# Learned estimates of DFT results

[ML-r2SCAN+rVV10] Pt(001)/NbB(111) interface (remark: this method failed a lab check): ideal work of separation (W_sep) = 5.07 J/m²
[ML-r2SCAN+rVV10] Fe(110)/Ta-terminated tungsten carbide-structured TaN(10−12) interface (remark: this method failed a lab check): ideal work of separation (W_sep) = 4.27 J/m²
[ML-r2SCAN+rVV10] CuPd(110)/Ta3N5(110) interface (remark: this method failed a lab check): ideal work of separation (W_sep) = 1.83 J/m²
[ML-r2SCAN+rVV10] Re(0001)/Mg-terminated KMgF3(001) interface (remark: this method failed a lab check): ideal work of separation (W_sep) = 0.55 J/m²
[ML-r2SCAN+rVV10] Ni(111)/W-terminated W2B(001) interface (remark: this method failed a lab check): ideal work of separation (W_sep) = 5.55 J/m²
[ML-r2SCAN+rVV10] Ru(0001)/YSi(010) interface (remark: this method failed a lab check): ideal work of separation (W_sep) = 3.14 J/m²
[ML-r2SCAN+rVV10] Pd(001)/Ti-terminated CaTiO3(010) interface (remark: this method failed a lab check): ideal work of separation (W_sep) = 1.44 J/m²
[ML-r2SCAN+rVV10] AgMg(110)/Si-terminated La2SiO5(010) interface (remark: this method failed a lab check): ideal work of separation (W_sep) = 0.87 J/m²
[ML-r2SCAN+rVV10] Zn(0001)/bixbyite-structured In2O3(110) interface (remark: this method failed a lab check): ideal work of separation (W_sep) = 1.19 J/m²
[ML-r2SCAN+rVV10] Ru(0001) on N-ended Ta2N(0001) (ε-Fe2N structure) (remark: this method failed a lab check): ideal work of separation (W_sep) = 3.07 J/m²
[ML-r2SCAN+rVV10] Pb(111)/BaO(001) interface (remark: this method failed a lab check): ideal work of separation (W_sep) = 0.53 J/m²
[ML-r2SCAN+rVV10] Tl(0001)/Ca-terminated CaZrO3(010) interface (remark: this method failed a lab check): ideal work of separation (W_sep) = 0.58 J/m²
[ML-r2SCAN+rVV10] Nb(110) on Ta2B(101) (CuAl2 structure) (remark: this method failed a lab check): ideal work of separation (W_sep) = 4.64 J/m²
[ML-r2SCAN+rVV10] Tl(0001)/Mo2C(101) interface (remark: this method failed a lab check): ideal work of separation (W_sep) = 1.90 J/m²
[ML-r2SCAN+rVV10] La(111)/YB6(111) interface (remark: this method failed a lab check): ideal work of separation (W_sep) = 2.23 J/m²
[ML-r2SCAN+rVV10] Cr(110)/LaOBr(001) interface (remark: this method failed a lab check): ideal work of separation (W_sep) = 0.61 J/m²